{"formula": "Cu2ZnTi2Ta2O12", "sg": "Pnn2, no. 34", "xc": "ML-r²SCAN+U", "remark": "without LO-TO splitting", "maximum zone-center phonon frequency (no LO-TO splitting) [cm⁻¹]": 869}
{"formula": "TiH6C2I2O6", "sg": "Pmma, no. 51", "case": "evaluated at temperature T = 300 K", "xc": "ML-r²SCAN+rVV10", "kL (no isotope scattering) [W m⁻¹ K⁻¹]": 1.4}
{"formula": "HfPAg2", "sg": "P4/mmm, no. 123", "xc": "ML-GGA-PBEsol", "incompressibility [GPa]": 132}
{"formula": "HfIrZr(2 1 0) surface", "sg": "Pnma, no. 62", "xc": "ML-r2SCAN meta-GGA", "electron work function [eV]": 4.0}
{"formula": "GaSb/In0.0625Al0.9375As0.3125Sb0.6875 on GaAs0.3125Sb0.6875(001)", "xc": "ML-HSE06+SOC", "remark": "this method failed a lab check", "conduction band step from GaSb to In0.0625Al0.9375As0.3125Sb0.6875 [eV]": 0.1}
{"formula": "SrGe2SnO6", "sg": "I4mm, no. 107", "xc": "ML-r2SCAN meta-GGA", "shear modulus μ [GPa]": 47}
{"formula": "Co3Ru2O9(01-18) surface", "sg": "R-3m, no. 166", "xc": "ML-r2SCAN meta-GGA", "electron work function [eV]": 5.9}
{"formula": "BaSrTc2O6", "sg": "P1", "xc": "ML-r2SCAN meta-GGA", "estimated Eg [eV]": 1.3}